Estimated by a model fitted to DFT

| compound | space group | system | theory | result |
|---|---|---|---|---|
| alpha-quartz SiO2 | P3221 | I on O's site next to Na on Si's site | ML-estimated DFT-HSE06 | binding energy (positive if they attract) (Fermi level at the conduction band's bottom) 2.12 eV |
| β-Ga2O3 | C2/m | Y on Ga's site next to a vacancy of Ga | estimated DFT-HSE06 | binding energy (positive if they attract) (Y_Ga(0) + v_Ga(0) → Y_Ga–v_Ga(0)) 0.61 eV |
| cubic BAs | F-43m | N on As's site next to Ti on B's site | ML-DFT-HSE06 | binding energy (positive if they attract) (N_As(-1) + Ti_B(0) → N_As–Ti_B(-1)) 1.58 eV |
| wurtzite ZnO | P63mc | interstitial H next to interstitial Li | ML-estimated DFT-HSE06 | binding energy (positive if they attract) (between neutral defects) -0.32 eV |
| ordered Hf0.5Zr0.5O2 | Pc | Na(Zr)–P(Hf), ordered alloy | ML-DFT-HSE06 | binding energy (positive if they attract) (Na_Zr(-3) + P_Hf(-1) → Na_Zr–P_Hf(-4)) 0.15 eV |
| cubic indium(III) phosphide | F-43m | Ga(P)–O(i) | surrogate DFT-HSE06 | binding energy (positive if they attract) (between neutral defects) 0.44 eV |
| alpha-SnO | P4/nmm | Si on O's site next to interstitial Co | surrogate DFT-HSE06 | binding energy (positive if they attract) (Si_O(0) + Co_i(+1) → Si_O–Co_i(+1)) 0.63 eV |
| h-boron nitride | - | Li(B)–P(B) | ML-estimated DFT-HSE06 | binding energy (positive if they attract) (Fermi level at mid-gap) 4.1 eV |
| wurtzite AlN | P63mc | Sb on Al's site next to Sb on Al's site | surrogate DFT-HSE06 | binding energy (positive if they attract) (Sb_Al(0) + Sb_Al(0) → Sb_Al–Sb_Al(0)) 0.65 eV |
| rutile SnO2 | P42/mnm | Mn on Sn's site next to interstitial N | ML-predicted DFT-HSE06 | binding energy (positive if they attract) (Mn_Sn(0) + N_i(0) → Mn_Sn–N_i(0)) 0.92 eV |
| α-aluminum oxide | - | Nb(Al)–Sn(Al) | ML-estimated DFT-HSE06 | binding energy (positive if they attract) (Nb_Al(+1) + Sn_Al(+1) → Nb_Al–Sn_Al(+2)) -0.33 eV |
| rhombohedral perovskite LAO | - | W(Al)–N(i) | estimated DFT-HSE06 | binding energy (positive if they attract) (Fermi level at the valence band's top) -1.46 eV |
| C | Fd-3m | Al on C's site next to Fe on C's site | estimated DFT-HSE06 | binding energy (positive if they attract) (Fermi level at the conduction band's bottom) -1.36 eV |
| 4H-SiC | P63mc | B on C's site next to H on C's site | ML-estimated DFT-HSE06 | binding energy (positive if they attract) (B_C(-1) + H_C(-1) → B_C–H_C(-2)) 0.08 eV |
| zinc-blende Si0.5Ge0.5 | - | Co(Si)–V(Si), ordered alloy | ML-estimated DFT-HSE06 | binding energy (positive if they attract) (Fermi level at the conduction band's bottom) -0.12 eV |
| Si2N2O | Cmc21 | F on N's site next to interstitial O | estimated DFT-HSE06 | binding energy (positive if they attract) (between neutral defects) 5.4 eV |
| m-hafnia | - | Br(O)–F(O) | ML-predicted DFT-HSE06 | binding energy (positive if they attract) (Br_O(+1) + F_O(+1) → Br_O–F_O(+2)) 0.02 eV |
| alpha-gallium(III) nitride | - | Nb(Ga)–Y(Ga) | ML-predicted DFT-HSE06 | binding energy (positive if they attract) (Nb_Ga(+1) + Y_Ga(0) → Nb_Ga–Y_Ga(+1)) 0.23 eV |
| zinc-blende gallium(III) arsenide | - | As(Ga)–Sr(Ga) | ML-estimated DFT-HSE06 | binding energy (positive if they attract) (As_Ga(+2) + Sr_Ga(-1) → As_Ga–Sr_Ga(+1)) 0.82 eV |
| rutile germania | - | Be(Ge)–Co(i) | ML-predicted DFT-HSE06 | binding energy (positive if they attract) (Be_Ge(0) + Co_i(+2) → Be_Ge–Co_i(+2)) 2.34 eV |
| zircon-type hafnium orthosilicate | - | Sc(Hf)–H(i) | ML-estimated DFT-HSE06 | binding energy (positive if they attract) (Sc_Hf(-1) + H_i(+1) → Sc_Hf–H_i(0)) 0.69 eV |
| InGaZnO4 | P2/m | Y on Zn's site next to Zr on Zn's site, an ordered alloy | ML-predicted DFT-HSE06 | binding energy (positive if they attract) (between neutral defects) -0.45 eV |
| germanium-I | - | Bi(Ge)–Li(i) | ML-estimated DFT-HSE06 | binding energy (positive if they attract) (Bi_Ge(+1) + Li_i(+1) + 2 e⁻ → Bi_Ge–Li_i(0)) 0.06 eV |
| MgO | Fm-3m | B on Mg's site next to In on Mg's site | estimated DFT-HSE06 | binding energy (positive if they attract) (between neutral defects) 1.43 eV |